Estimates for ideal, clean interfaces

surrogate r2SCAN+rVV10 gives pyrite-type CuS₂(100)/tetragonal TiGa₃(001) a work of separation of 2.5 J m-2.

surrogate r2SCAN+rVV10 gives P2/c GdTaO4(001) on P-31m BaSb2O6(10-12) a work of separation of 1.59 J m-2.

surrogate r2SCAN+rVV10 predicts that a CuZn(110) coating on WC-terminated W₂C(110) (ζ-Fe2N type) (remark: this method has passed no lab check, and failed one on pairs that react) has a work of separation of 3.2 J m-2.

surrogate r2SCAN+rVV10 predicts that tetragonal Ti₅Te₄(110)/tetragonal Hf₅Te₄(110) has a work of separation of 0.75 J m-2.

surrogate r2SCAN+rVV10 gives cubic LaAlO₃(110)/perovskite GdGaO₃(100) a work of separation of 3.4 J m-2.

surrogate r2SCAN+rVV10 gives orthorhombic AgCuS(010)/cubic Rb₂S(110) a work of separation of 0.55 J m-2.

surrogate r2SCAN+rVV10 predicts that F-43m CdSe(110) on Pm-3m BaZrO3(110) has a work of separation of 1.05 J m-2.

surrogate r2SCAN+rVV10 gives fcc Ag(111)/trigonal InSiTe₃(0001) (remark: this method failed a lab check: work of separation) a work of separation of 0.8 J m-2.

surrogate r2SCAN+rVV10 gives cubic PbSe(100)/trigonal Ge₂Sb₂Te₅(0001) a work of separation of 0.29 J m-2.

surrogate r2SCAN+rVV10 gives rhombohedral B₁₃C₂(01-15)/cubic LuMg(110) a work of separation of 4.05 J m-2.

surrogate r2SCAN+rVV10 gives CrB-type TaB(001)/hexagonal WN(0001) a work of separation of 5.96 J m-2.

surrogate r2SCAN+rVV10 gives NiAl(110) on LiF(110) (rock salt structure) (remark: this method failed a lab check: a work of adhesion's change between two substrates) a work of separation of 0.66 J m-2.